Within ML-DFT-r2SCAN, amorphous Si0.58K0.42O1.37 (remark: a learned potential made the glass) is found to have a static k value of 6.02. amorphous niobium barium oxynitride (Nb0.55Ba0.45O0.951N0.583) was studied in ML-DFT-r2SCAN (remark: a learned potential made the glass), where its static k value equals 17.3. Within ML-DFT-r2SCAN, amorphous Y0.63Sr0.26Nb0.11O1.48 (remark: a learned potential made the glass) is found to have a static k value of 17.5. amorphous tin hafnium lanthanum oxynitride (Sn0.42Hf0.38La0.2O1.312N0.392) was studied in ML-DFT-r2SCAN (remark: a learned potential made the glass), where its static k value equals 21.1. Within ML-DFT-r2SCAN, amorphous Si-B-N-C (26 at.% B, 24 at.% N and 21 at.% C, balance Si, 2.428 g/cc) (remark: a learned potential made the glass) is found to have a static k value of 10.5. Within ML-DFT-r2SCAN, amorphous Hf0.28Zr0.26Al0.26Si0.2O1.87 (remark: a learned potential made the glass) is found to have a static k value of 13.5. amorphous Zn0.67Sn0.26W0.07O1.4 was studied in ML-DFT-r2SCAN (remark: a learned potential made the glass), where its static k value equals 14.9. amorphous Ta0.95K0.05O2.4 was studied in ML-DFT-r2SCAN (remark: a learned potential made the glass), where its static k value equals 19.0. amorphous Zr0.69W0.19Si0.08Hf0.04O2.19 was studied in ML-DFT-r2SCAN (remark: a learned potential made the glass), where its static k value equals 18.2. Within ML-DFT-r2SCAN, amorphous P0.46Si0.37La0.11Ta0.06O2.21 (remark: a learned potential made the glass) is found to have a static k value of 6.20. amorphous Zn0.39Hf0.33Sn0.17Si0.11O1.61 was studied in ML-DFT-r2SCAN (remark: a learned potential made the glass), where its static k value equals 14.5. Within ML-DFT-r2SCAN, amorphous Sn0.74Ga0.22Zn0.04O1.85 (remark: a learned potential made the glass) is found to have a static k value of 14.1. Within ML-DFT-r2SCAN, amorphous silicon boron oxynitride (Si0.93B0.07O0.251N1.143) (remark: a learned potential made the glass) is found to have a static k value of 7.7. amorphous Ba0.8La0.2O1.1 was studied in ML-DFT-r2SCAN (remark: a learned potential made the glass), where its static k value equals 18.7. Within ML-DFT-r2SCAN, amorphous Hf0.61P0.23H0.16 (2.141 g/cc) (remark: a learned potential made the glass) is found to have a static k value of 16.6. amorphous Si81Mg19 oxynitride with 35% N was studied in ML-DFT-r2SCAN (remark: a learned potential made the glass), where its static k value equals 6.76. amorphous Ti33La26Hf21Ta20 oxide was studied in ML-DFT-r2SCAN (remark: a learned potential made the glass), where its static k value equals 23.0. amorphous Se0.52Si0.4P0.08 was studied in ML-DFT-r2SCAN (remark: a learned potential made the glass), where its static k value equals 7.38. Within ML-DFT-r2SCAN, amorphous Se0.73Si0.14S0.13 (remark: a learned potential made the glass) is found to have a static k value of 6.59. Within ML-DFT-r2SCAN, amorphous Al87Sr13 oxynitride with 58% N (remark: a learned potential made the glass) is found to have a static k value of 10.3. a-Si25.3Al7.1B3.2O61.2N3.2 was studied in ML-DFT-r2SCAN (remark: a learned potential made the glass), where its static k value equals 4.43. Within ML-DFT-r2SCAN, amorphous Te0.75Nb0.25O2.12 (remark: a learned potential made the glass) is found to have a static k value of 26.2. amorphous Se0.61Ge0.2Sb0.19 was studied in ML-DFT-r2SCAN (remark: a learned potential made the glass), where its static k value equals 15.3. amorphous Lu0.71H0.29 (2.182 g/cc) was studied in ML-DFT-r2SCAN (remark: a learned potential made the glass), where its static k value equals 14.8. Within ML-DFT-r2SCAN, amorphous Hf0.81Ta0.19O2.1 (remark: a learned potential made the glass) is found to have a static k value of 19.3. Within ML-DFT-r2SCAN, amorphous zinc magnesium oxynitride (Zn0.67Mg0.33O0.727N0.182) (remark: a learned potential made the glass) is found to have a static k value of 11.8. a-Al28.6Ge9.5O61.9 was studied in ML-DFT-r2SCAN (remark: a learned potential made the glass), where its static k value equals 8.9. Within ML-DFT-r2SCAN, amorphous Zn48In28W15Sn9 oxide (remark: a learned potential made the glass) is found to have a static k value of 15.7. amorphous Y41Zr31Hf28 oxide was studied in ML-DFT-r2SCAN (remark: a learned potential made the glass), where its static k value equals 20.7. amorphous Ta62Al15Cu15Ba8 oxynitride with 21% N was studied in ML-DFT-r2SCAN (remark: a learned potential made the glass), where its static k value equals 18.3. amorphous Hf63Y26Cu11 oxide was studied in ML-DFT-r2SCAN (remark: a learned potential made the glass), where its static k value equals 19.4. amorphous silicon aluminum oxynitride (Si0.72Al0.28O1.447N0.276) was studied in ML-DFT-r2SCAN (remark: a learned potential made the glass), where its static k value equals 5.48.